The (11-1) surface of SiAs2Se5 (space group P21/c) (from the bulk band edges) was studied in ML-DFT-HSE06, where its ionization potential (IP) equals 6.01 eV.
The (111) face of orthorhombic LiGd₂CuS₄ (space group No. 63) (from the bulk band edges) was studied in ML-DFT-HSE06, where its ionization potential (IP) equals 5.45 eV.
Within ML-DFT-HSE06, the (331) face of cubic Na₂Te (space group No. 225) (from the bulk band edges) is found to have an ionization potential (IP) of 5.05 eV.
Within ML-DFT-r2SCAN, the (101) surface of Ca3Al2O6 (space group I4/mmm) (from the bulk band edges) is found to have an ionization potential (IP) of 4.82 eV.
The (100) surface of Se2Sn(OH)8 (space group P21/c) (from the bulk band edges) was studied in ML-DFT-HSE06, where its ionization potential (IP) equals 7.43 eV.
Within ML-r2SCAN+U, the (010) face of orthorhombic C₅H₈N₄O₂ (space group No. 29) (from the bulk band edges) is found to have an ionization potential (IP) of 6.09 eV.
Within ML-DFT-r2SCAN, the (102̄) face of monoclinic CuSb₃S₈ (space group No. 14) (from the bulk band edges) is found to have an ionization potential (IP) of 5.28 eV.
Within ML-DFT-HSE06, the (110) face of orthorhombic ZnS (space group No. 61) (from the bulk band edges) is found to have an ionization potential (IP) of 6.83 eV.
The (102) face of tetragonal Ba₅AlV₂BiSe₁₃ (space group No. 119) (from the bulk band edges) was studied in ML-r2SCAN+rVV10, where its ionization potential (IP) equals 5.15 eV.
The (11-20) surface of CaZnO2 (space group R-3m) (from the bulk band edges) was studied in ML-DFT-r2SCAN, where its ionization potential (IP) equals 4.56 eV.
Within ML-DFT-HSE06, the (011̄3) face of trigonal LiAc₂BiH₄ (space group No. 156) (from the bulk band edges) is found to have an ionization potential (IP) of 3.57 eV.
Within ML-DFT-HSE06, the (101̄1) face of rhombohedral CuGeO₃ (space group No. 148) (from the bulk band edges) is found to have an ionization potential (IP) of 7.90 eV.